## ML MoSSe (Se side down) on a Sn(101) electrode
ML-r2SCAN+rVV10 with HSE06 band edges results
remark: this method failed a lab check
electron barrier: 0.88 eV

## CoSnF6 [R-3], Mn on Sn's site
ML-r2SCAN with HSE06 band edges results
remark: further charges may be stable
transition level above valence band (+1/0): 1.08 eV

## Sn (tin) [I41/amd], dilute Sm impurity
ML-DFT (r2SCAN) results
heat of solution from its element: -1.36 eV

## Y4PdMg intermetallic [F-43m]
ML-DFT (r2SCAN) results
shear modulus: 22.3 GPa

## Sc2W3O12 (scandium tungstate) [P21]
ML-DFT (r2SCAN) results
bulk modulus: 48.5 GPa

## TiIrPdCu intermetallic [Amm2], (110) face
ML-DFT (r2SCAN) results
work function: 4.55 eV

## bilayer of TaSe2Br2
ML-r2SCAN+rVV10 results
remark: this method failed a lab check
work of separation: 0.231 J/m²

## Na8Al6HSi6O26F [P1], (1-10) face
ML-DFT (r2SCAN) results
surface energy: 1.12 J/m2